- In-doped Ni at 650 K: ML-r²SCAN Gibbs free energy of grain boundary segregation -0.73 eV